{"formula": "Ca2Hf4MgZnO12", "sg": "P-3", "xc": "ML-r2SCANh", "E_f [eV/atom]": -3.4}